These calculated values have been blurred a little, so none is exact.

For reference, the approximate r²SCAN+rVV10 work of separation (WoS) for a Pnma SrNbO3(101)/Fm-3m Ir(100) junction is about 3.11 J m-2.
At the approximate r2SCAN level, the upper bound on the 3D migration barrier for migration of the hydrogen interstitial in hexagonal NTa (P-6m2, WC-type) is 2.61 eV.
In the case of B substituting for Si in plane 3 (site 1, 4 Si neighbors) at the a-Ni0.50Si0.50/Si interface, sample 1, the segregation energy relative to the bulk from approximate r²SCAN (VASP, relaxed, k points: 4) is -0.44 eV.
Entry for B migration by the interstitial mechanism in Ru (P63/mmc, hcp): approximate r2SCAN upper bound on the 3D migration barrier = 2.10 eV.
Method: approximate r2SCAN; property: ΔE_m for 3D migration; structure: migration of the magnesium interstitial in cubic AsB (F-43m, zinc-blende, doubly positive); value: 1.84 eV.
For gallium-site magnesium next to a phosphorus monovacancy in zincblende GaP (remark: v_P can rearrange into a lower defect), the E_bind for neutral pair from neutral constituents (positive = bound) at the approximate HSE06 level of theory is 2.02 eV.
